* Fe4CuHgO8 [P-1, No. 2]: ML-r2SCAN meta-GGA bulk modulus 143 GPa
* Ca3Pt2Ni3 [Cmcm, No. 63]: ML-DFT (PBEsol) bulk modulus 89 GPa
* Fr2ScMn2InF12 [Cmc21, No. 36]: ML-r2SCAN+U bulk modulus 49.9 GPa
* Ba5Mg4Zn [P4/mmm, No. 123]: ML-r2SCAN meta-GGA bulk modulus 17.5 GPa